Estimates from a network trained on simulations for known or invented materials

Y2PdIn in P63/mmc; ML-r²SCAN (remark: probably metallic, and in good metals electrons carry most of the heat); minimum lattice contribution to the thermal conductivity: 0.53 W/m·K
Mg6Cd2Pt in P-3m1; ML-r²SCAN; Debye temp.: 261 K
SrMgHgPbBr8 in P21/c; ML-r²SCAN; hole effective mass along [001]: 2.8 m_0
ScInTe3 in Cmc21; ML-r2SCAN+rVV10 shifted to the HSE06 gap; birefringence at a wavelength of 589 nm: 0.7
Pb(111) on BaSO4(100) (baryte structure); ML-r2SCAN+rVV10; equilibrium interfacial distance d0: 2.6 angstrom
Zr2GeO6 in P2/c, at 300 K; ML-r²SCAN; four-phonon percentage of the total scattering rate of heat-carrying phonons: 4.2
Sc3HfN3 in Pm-3m; ML-r²SCAN; fraction of incident sunlight absorbed by an opaque specimen: 48 %
Y3Pd4Hf7 in C2/m; ML-r²SCAN; plasmonic FOM (−Re ε/Im ε) at 633 nm: 0.1